Q: What does ML-DFT (r2SCAN) give for a neutral missing O atom (VO) in DySnSbO6 in P312 (O-rich limit)?
A: The ΔEf is 4.19 eV.

Q: What does ML-RPBE give for Zr4Sc13Zn21 (201) in Cmmm?
A: The Ead of N using RPBE is -2.41 eV.

Task: estimate the ML-DFT (r2SCAN) result for SrHf2InFeN2 (101) in Cmmm.
Answer: E_vac − EF 3.24 eV

Q: What does ML-r²SCAN+rVV10 with HSE06 band edges give for a ZnS(110) (F-43m)/CaTe(100) (Fm-3m) heterostructure?
A: The VBO (ZnS − CaTe) is -1.34 eV.

Q: What does ML-r²SCAN+rVV10 with HSE06 band edges give for Li on Mg's site in MgSc2Te4 in R-3m (in the growth that favours it most) (remark: further charges may be stable)?
A: The defect formation energy at mid-gap is -0.01 eV.

Q: What does ML-DFT (r2SCAN) give for an amorphous SiO2/HfO2 stack with an oxide layer whose cations are 50% strontium and 50% magnesium at a combined areal density of 10.9×10¹⁴ cm⁻² (remark: a learned potential made the glass; this method failed a lab check; the HfO2 is largely crystalline)?
A: The ΔVt is -0.830 V.

Q: What does ML-hybrid DFT (HSE06) give for an interstitial H atom (H_i) in K2SI6 in P21/c (remark: further charges may be stable)?
A: The (0/−) charge transition level above the VBM is 1.25 eV.

Task: estimate the ML-hybrid DFT (HSE06) result for MgP2O6 (100) in C2/c (from the bulk band edges).
Answer: VBM depth below vacuum 10.88 eV